Properties predicted by machine learning

non-crystalline As61Te12Se27 | ML-r2SCAN with HSE06's shift (remark: a learned potential made the glass; this method failed a lab check) | estimated optical band gap (Tauc) 1.01 eV
non-crystalline Si0.41Al0.38Y0.21O1.304N0.267 | ML-r2SCAN with HSE06's shift (remark: a learned potential made the glass; this method failed a lab check) | estimated optical band gap (Tauc) 5.30 eV
non-crystalline 82SnO2·10HfO2·8WO3 | ML-r2SCAN with HSE06's shift (remark: a learned potential made the glass; this method failed a lab check) | estimated optical band gap (Tauc) 2.94 eV
amorphous Au46Y28La26 oxynitride with 44% N | ML-r2SCAN with HSE06's shift (remark: a learned potential made the glass; this method failed a lab check) | estimated optical band gap (Tauc) 2.68 eV
non-crystalline 61SiO2·39TiO2 | ML-r2SCAN with HSE06's shift (remark: a learned potential made the glass; this method failed a lab check) | estimated optical band gap (Tauc) 4.68 eV
non-crystalline Nb64Te18Se18 | ML-r2SCAN with HSE06's shift (remark: a learned potential made the glass; this method failed a lab check) | estimated optical band gap (Tauc) 2.34 eV
amorphous Hf57Si36Sr7 oxide | ML-r2SCAN with HSE06's shift (remark: a learned potential made the glass; this method failed a lab check) | estimated optical band gap (Tauc) 5.86 eV
non-crystalline 47SiO2·40HfO2·13MgO | ML-r2SCAN with HSE06's shift (remark: a learned potential made the glass; this method failed a lab check) | estimated optical band gap (Tauc) 6.06 eV
non-crystalline Ge8Te52Se4S36 | ML-r2SCAN with HSE06's shift (remark: a learned potential made the glass; this method failed a lab check) | estimated optical band gap (Tauc) 0.76 eV
non-crystalline 49.3Al2O3·50.7BaO | ML-r2SCAN with HSE06's shift (remark: a learned potential made the glass; this method failed a lab check) | estimated optical band gap (Tauc) 5.27 eV
non-crystalline 85.4ZnO·10.4TiO2·4.2P2O5 | ML-r2SCAN with HSE06's shift (remark: a learned potential made the glass; this method failed a lab check) | estimated optical band gap (Tauc) 3.07 eV
non-crystalline 63.1TiO2·29.9SiO2·7Sc2O3 | ML-r2SCAN with HSE06's shift (remark: a learned potential made the glass; this method failed a lab check) | estimated optical band gap (Tauc) 4.29 eV